Approximate values from a learned model for possibly hypothetical materials (not simulated directly):

According to ML-r²SCAN, K$_2$Ac$_2$YCo$_4$Au$_{10}$ (space group No. 146) has a bulk elastic modulus of 68 GPa. According to ML-r2SCAN+rVV10, YMg$_3$AsP$_2$ (space group No. 12) has a bulk elastic modulus of 65 GPa. At the ML-r²SCAN level, Mg3Nb3Ag4Pt2 (space group P4/mmm) shows a bulk elastic modulus of 120 GPa. At the ML-r²SCAN level, Ti$_2$NCu (space group No. 123) shows a bulk elastic modulus of 185 GPa. According to ML-r²SCAN, titanium tungsten selenide (TiW$_7$Se$_{16}$) (space group No. 187) has a bulk elastic modulus of 40.3 GPa. At the ML-r²SCAN level, TaTi4AlVRh3 (space group I-4) shows a bulk elastic modulus of 180 GPa. At the ML-r2SCAN+rVV10 level, C$_{16}$H$_4$AgCl$_4$N$_8$ (space group No. 88) shows a bulk elastic modulus of 15.1 GPa. According to ML-r²SCAN, Zr4SnGeC2 (space group P-6m2) has a bulk elastic modulus of 144 GPa. According to ML-r²SCAN, Sr$_3$AlVZn$_2$Si$_2$ (space group No. 12) has a bulk elastic modulus of 46.0 GPa. According to ML-PBEsol, La4Cu3Si (space group Pmm2) has a bulk elastic modulus of 55 GPa. According to ML-r²SCAN, MoIrAl3 (space group P-62m) has a bulk elastic modulus of 178 GPa. According to ML-r²SCAN, intermetallic CoNi$_2$Tl$_3$ (space group No. 164) has a bulk elastic modulus of 67 GPa.